Estimated by a model fitted to DFT

alpha-quartz SiO2 (space group P3221), nearest-neighbour configuration of the Te-on-O substitution and C at a site normally held by Si by surrogate HSE06 -> pair binding energy for a Fermi level at the conduction band's bottom 2.62 eV
wurtzite GaN, one Si atom in place of a host N atom in the first coordination shell of La occupying one Ga site by estimated HSE06 (remark: shallow levels aren't counted) -> (+1/0) level measured from the valence band maximum 1.33 eV
CaF2 (space group Fm-3m), fluorine vacancy beside indium substituting for calcium by ML-predicted HSE06 (remark: shallow levels aren't counted) -> transition level above valence band (+1/0) 6.93 eV
monoclinic ZrO2, one Zn atom in place of a host Zr atom and a single C atom replacing O side by side by ML-HSE06 -> stabilization energy of the pair in C_O(+6) + Zn_Zr(-2) → C_O–Zn_Zr(+4) 3.83 eV
wurtzite AlN, Se on N's site next to interstitial Mn by estimated HSE06 -> binding energy (Fermi level at mid-gap) -0.26 eV
GaSb-I, complex of an interstitial vanadium atom and interstitial Sb by ML-predicted DFT-HSE06 (remark: shallow levels aren't counted) -> trap level E_t − E_v (1+/0) 0.24 eV
rock-salt MgO, Hf_Mg-In_Mg complex by ML-predicted HSE06 -> binding energy associated with Hf_Mg(0) + In_Mg(0) → Hf_Mg–In_Mg(0) 0.51 eV
orthorhombic Si2N2O, +2 state of mobile interstitial Sr by estimated r2SCAN -> kinetic barrier to long-range diffusion 1.12 eV
zinc-blende InP (space group F-43m), interstitial Co next to interstitial Cu by ML-predicted HSE06 -> binding energy (positive if they attract) (Fermi level at mid-gap) -0.12 eV
InGaZnO4 (space group P2/m), Be_Ga-Zn_Ga complex, an ordered alloy by surrogate HSE06 -> pair binding energy for a Fermi level at the conduction band's bottom -0.34 eV
rutile TiO2, interstitial Fe atom and a vacancy on the Ti sublattice side by side by ML-predicted HSE06 (remark: shallow levels aren't counted) -> transition level above valence band (+3/+2) 0.73 eV
polar orthorhombic HfO2, Sr-on-Hf substitution and Na occupying one Hf site on neighbouring sites by surrogate HSE06 -> neutral-state association energy 1.28 eV
Ge-I, 1NN complex of Co at an interstitial site with substitutional Si on the Ge site by ML-estimated HSE06 -> binding energy of the neutral pair 0.04 eV
3C-SiC, interstitial vanadium diffusion, charge state 0 by ML-predicted r2SCAN -> migration barrier 2.33 eV
cubic CdTe, complex of O substituting for Te and Al at a site normally held by Cd at nearest-neighbour separation by ML-predicted HSE06 -> energy lowering upon pairing, Al_Cd(+1) + O_Te(0) → Al_Cd–O_Te(+1) 0.17 eV
diamond (C), Cu atom at an interstitial site beside In replacing a C atom by ML-HSE06 -> binding energy (attraction positive) for In_C(-1) + Cu_i(+1) → In_C–Cu_i(0) 1.75 eV